Machine-learning estimates, not calculations

zinc fluoride (100) (rutile structure)/cobalt aluminide (110) interface by surrogate r2SCAN+rVV10 (remark: this method has passed no lab check, and failed one on pairs that react) → work of separation W_sep 0.9 J m⁻²
titanium dioxide (101) (anatase structure)/Pt3Sn(111) interface by surrogate r2SCAN+rVV10 (remark: this method failed a lab check: a work of adhesion's change between two substrates) → work of separation W_sep 0.7 J m⁻²
barium fluoride (111) (fluorite structure)/calcium(111) interface by surrogate r2SCAN+rVV10 (remark: this method failed a lab check: a work of adhesion's change between two substrates) → work of separation W_sep 0.5 J m⁻²
niobium diboride (11-20) [P6/mmm] on KAgO(110) [I4/mmm] by surrogate r2SCAN+rVV10 (remark: this method failed a lab check: work of separation) → work of separation W_sep 1.8 J m⁻²
Pm-3m FeNi3(100) on P63/m Nb3Te4(10-10) by surrogate r2SCAN+rVV10 → work of separation W_sep 2.2 J m⁻²
P4/mmm TiAlN2(001) [rock salt (100)] on P42/mnm TaO2(100) by surrogate r2SCAN+rVV10 → work of separation W_sep 2.2 J m⁻²
LiZn(110) [Fd-3m] on Ir3Ge7(110) [Im-3m] by surrogate r2SCAN+rVV10 → work of separation W_sep 2.4 J m⁻²
Cmmm Ta5B6(010) on Pnma Pt2Ge3(100) by surrogate r2SCAN+rVV10 → work of separation W_sep 4 J m⁻²
HfMo2(110) [Fd-3m] on RbNdS2(10-14) [R-3m] by surrogate r2SCAN+rVV10 (remark: this method failed a lab check: work of separation) → work of separation W_sep 1.5 J m⁻²
silver iodide (111)B [F-43m] on zirconia(111) [Fm-3m] by surrogate r2SCAN+rVV10 → work of separation W_sep 0.3 J m⁻²
ScPt3(111) [Pm-3m] on zinc fluoride (101) [P42/mnm] by surrogate r2SCAN+rVV10 (remark: this method failed a lab check: work of separation) → work of separation W_sep 1.4 J m⁻²
P-3m1 Co2AlSi2(0001) on P63/mmc InSe(0001) by surrogate r2SCAN+rVV10 (remark: this method failed a lab check: work of separation) → work of separation W_sep 0.3 J m⁻²
YIr2(111) [Fd-3m] on titanium disilicide (001) [Fddd] by surrogate r2SCAN+rVV10 → work of separation W_sep 3.7 J m⁻²
MgAu(110) [Pm-3m] on zirconia(001) [P42/nmc] by surrogate r2SCAN+rVV10 (remark: this method failed a lab check: work of separation) → work of separation W_sep 1.1 J m⁻²
Fm-3m HfB12(110) on Fd-3m Bi2Sn2O7(110) by surrogate r2SCAN+rVV10 (remark: this method failed a lab check: work of separation) → work of separation W_sep 2.3 J m⁻²
Mn2Au(110) [I4/mmm] on zirconium dihydride (101) [I4/mmm] by surrogate r2SCAN+rVV10 → work of separation W_sep 2.1 J m⁻²
osmium dioxide (101) (rutile structure)/bismuth(0001) interface by surrogate r2SCAN+rVV10 (remark: this method has passed no lab check, and failed one on pairs that react) → work of separation W_sep 0.9 J m⁻²
vanadium pentoxide (001) [P21/m] on beryllium sulfide (111)B [F-43m] by surrogate r2SCAN+rVV10 → work of separation W_sep 0.9 J m⁻²
Nb3B4(101) [Immm] on zirconium(10-10) [P63/mmc] by surrogate r2SCAN+rVV10 → work of separation W_sep 5.3 J m⁻²
SrPd2(100) [Fd-3m] on ruthenium aluminide (100) [Pm-3m] by surrogate r2SCAN+rVV10 → work of separation W_sep 3.2 J m⁻²
Nb3Te4(10-10) [P63/m] on lutetium niobate (010) [C2/c] by surrogate r2SCAN+rVV10 (remark: this method failed a lab check: work of separation) → work of separation W_sep 0.8 J m⁻²
CoGa(111) [Pm-3m] on Ta5N6(0001) [P63/mcm] by surrogate r2SCAN+rVV10 → work of separation W_sep 3.2 J m⁻²
barium peroxide (001) [I4/mmm] on cesium lead bromide (100) [Pm-3m] by surrogate r2SCAN+rVV10 → work of separation W_sep 0.4 J m⁻²
LaRh(001) [Cmcm] on yttrium phosphate (110) [I41/amd] by surrogate r2SCAN+rVV10 (remark: this method failed a lab check: work of separation) → work of separation W_sep 1 J m⁻²